Estimates, from a fitted model

For each compound: ML-estimated a-axis lattice constant [Å]; ML-estimated volume per atom [Å³/atom]; ML-estimated hardness [GPa]; ML-estimated highest phonon frequency [cm⁻¹]
I4/m Cu₂CaTaAg₆: 8.2, 17.39, 3.48, 210
Pa-3 RbPF6: 8.0, 15.27, 1.12, 870
P2₁3 CdSbSe: 7.3, 28.0, 1.68, 200
P6₃/mmc Zr₀.₀₅Ti₀.₉₅: 3.76, 17.88, 2.30, 240
F4̄3m NaYbAu: 8.0, 26.4, 1.36, 160
R3̄m GdNiGe₂O₄: 4.22, 13.51, 5.5, 650
Fm-3m TlSn0.81Bi0.19Se2: 7.1, 28.5, 0.78, 190
I4/mmm Lu12Fe3.88Sn1.12: 9.8, 23.8, 4.01, 200